formula & symmetry & theory & vib. free energy (1000 K) [meV/atom] \\
\hline
SrCo2B2 & Fddd & ML-r2SCAN & -227 \\
rhombohedral MoRuF$_{6}$ & R$\bar{3}$ & ML-r2SCAN & -260 \\